Compound & Method & Remark & Gravimetric density [g/cm³] \\
\hline
amorphous Cu56N34Si10 & ML-r2SCAN meta-GGA & a learned potential made the glass & 5.76 \\
non-crystalline Hf$_{0.89}$Si$_{0.07}$Al$_{0.04}$O$_{0.85}$N$_{0.754}$ & ML-r2SCAN+rVV10 & a learned potential made the glass & 9.46 \\
amorphous Si96Cu4 oxynitride with 16% N & ML-r2SCAN+rVV10 & a learned potential made the glass & 2.43 \\
amorphous Si89N11 oxide & ML-r2SCAN+rVV10 & a learned potential made the glass & 2.34 \\